Calculated results with some random noise added

crystal	symmetry	case	functional	transition level (0/2−) above Ev [eV]
monoclinic HfO2	P21/c	tin-on-hafnium substitution (Sn_Hf)	approximate HSE06	4.4